- interface of Cd0.3125Zn0.6875Se with ZnTe0.25Se0.75 grown on In0.875Ga0.125P(001): ML-HSE06+SOC (remark: this method failed a lab check) electron barrier from the first layer into the second 0.4 eV
- In0.75Ga0.25As/In0.25Al0.75Sb on GaSb(001): ML-HSE06+SOC (remark: this method failed a lab check) electron barrier from the first layer into the second 1.4 eV
- interface of ZnTe0.9375S0.0625 with Mg0.8125Zn0.1875S grown on InP(001): ML-HSE06+SOC (remark: this method failed a lab check) electron barrier from the first layer into the second -0.3 eV
- interface of Zn0.5625Cd0.4375S0.25Te0.75 with Zn0.4375Cd0.5625Se0.1875Te0.8125 grown on ZnTe(001): ML-HSE06+SOC (remark: this method failed a lab check) electron barrier from the first layer into the second 0.1 eV
- interface of Al0.9375Ga0.0625As0.3125P0.6875 with Al0.6875In0.3125P grown on GaAs0.8125P0.1875(001): ML-HSE06+SOC (remark: this method failed a lab check) electron barrier from the first layer into the second 0.1 eV
- interface of Cd0.5625Mg0.4375Se with Zn0.875Mg0.125S0.375Se0.625 grown on Si0.93Ge0.07(110): ML-HSE06+SOC (remark: this method failed a lab check) electron barrier from the first layer into the second 0.5 eV
- interface of InP0.75As0.25 with ZnTe0.8125S0.1875 grown on InP(001): ML-HSE06+SOC (remark: this method failed a lab check) electron barrier from the first layer into the second 0.9 eV
- interface of ZnSe0.875S0.125 with GaAs grown on GaAs(001): ML-HSE06+SOC (remark: this method failed a lab check) electron barrier from the first layer into the second -0.1 eV
- interface of Ga0.875In0.125As with In0.4375Ga0.5625As0.75Sb0.25 grown on GaAs(110): ML-HSE06+SOC (remark: this method failed a lab check) electron barrier from the first layer into the second -0.1 eV
- Zn0.0625Cd0.9375Se/Zn0.1875Mg0.8125S on InP(110): ML-HSE06+SOC (remark: this method failed a lab check) electron barrier from the first layer into the second 1.1 eV
- interface of AlN with Al0.8125In0.1875N grown on GaN(10−10): ML-HSE06+SOC (remark: this method failed a lab check) electron barrier from the first layer into the second -1.0 eV
- interface of AlP0.9375As0.0625 with Hg0.375Cd0.625S0.3125Te0.6875 grown on CdTe(110): ML-HSE06+SOC (remark: this method failed a lab check) electron barrier from the first layer into the second 0.0 eV
- interface of GaSb with Al0.1875Ga0.8125P0.0625Sb0.9375 grown on InP0.3125Sb0.6875(001): ML-HSE06+SOC (remark: this method failed a lab check) electron barrier from the first layer into the second 0.1 eV
- interface of In0.125Al0.4375Ga0.4375N with ZnO grown on GaN(10−10): ML-HSE06+SOC (remark: this method failed a lab check) electron barrier from the first layer into the second -0.5 eV
- interface of Ga0.875Al0.125As with AlP0.875As0.125 grown on Si0.78125Ge0.21875(001): ML-HSE06+SOC (remark: this method failed a lab check) electron barrier from the first layer into the second -0.4 eV
- interface of Cd0.75Zn0.25Se with CdSe grown on GaSb(001): ML-HSE06+SOC (remark: this method failed a lab check) electron barrier from the first layer into the second -0.1 eV
- interface of Cd0.4375Zn0.5625Se with Ga0.5625Al0.4375Sb grown on In0.5625Ga0.4375As(001): ML-HSE06+SOC (remark: this method failed a lab check) electron barrier from the first layer into the second 0.7 eV
- interface of ZnTe0.6875S0.3125 with In0.125Al0.625Ga0.25As grown on GaAs(001): ML-HSE06+SOC (remark: this method failed a lab check) electron barrier from the first layer into the second -0.1 eV
- interface of Ge with Si0.8125Ge0.15625Sn0.03125 grown on Si(110): ML-HSE06+SOC (remark: this method failed a lab check) electron barrier from the first layer into the second -0.1 eV
- interface of Ga0.25In0.75As with In0.3125Al0.5Ga0.1875As grown on InP(001): ML-HSE06+SOC (remark: this method failed a lab check) electron barrier from the first layer into the second 0.7 eV
- In0.375Al0.625As0.5625P0.4375/AlAs0.4375Sb0.5625 on Ge(110): ML-HSE06+SOC (remark: this method failed a lab check) electron barrier from the first layer into the second -0.2 eV
- interface of Al0.375In0.625As with Al0.75Ga0.25As0.25Sb0.75 grown on In0.875Al0.125Sb(001): ML-HSE06+SOC (remark: this method failed a lab check) electron barrier from the first layer into the second 0.8 eV
- interface of AlSb with In0.3125Al0.6875As0.5625Sb0.4375 grown on AlSb(001): ML-HSE06+SOC (remark: this method failed a lab check) electron barrier from the first layer into the second -0.4 eV
- interface of In0.8125Ga0.1875As0.5P0.5 with Ga0.75In0.25As grown on AlP0.375Sb0.625(110): ML-HSE06+SOC (remark: this method failed a lab check) electron barrier from the first layer into the second -0.2 eV